Rough figures, taken from calculations and perturbed at random.

The E$_{c}$(Ge) - E$_{c}$(Si) for the Ge-on-Si(110) heterointerface, according to approximate r2SCAN, is about 0.05 eV.
If you need the highest saddle-point energy for solute jumps for Ti migration by the vacancy mechanism in GaSb (F-43m, zinc-blende, on Ga's site, paired with a vacancy of Ga, charge -2), approximate r2SCAN gives 1.0 eV.
The short answer is that the approximate HSE06 E$_{b}$ (energy cost of separating the pair) for Fermi energy at mid-gap for B on Ga's site next to Mg on Ga's site in zinc-blende GaAs (F-43m) is 0.11 eV.
Approximate HSE06 | bromine diffusing interstitially in zinc-blende gallium antimonide (1- charge state) (remark: In r2SCAN, at the highest saddle, a mostly filled level lies 0.26 eV above the host's conduction edge, so with that method's gap the defect may not hold this charge there) | 3D migration barrier | 0.7 eV
Note that the approximate r²SCAN+rVV10 with HSE06 band edges E$_{c}$(top layer) - E$_{c}$(bottom layer) for WSSe on PtSTe is about 0.5 eV.
We consider the Si$_{0.75}$Ge$_{0.25}$/Si(110) heterostructure with an interfacial Ge or Si atom replaced by Sn (0.6·10¹⁴ at./cm²) (remark: the alloy is an ordered stand-in), for which the approximate r2SCAN interface segregation energy with respect to a bulk-like site in Si$_{0.75}$Ge$_{0.25}$ is -0.05 eV.
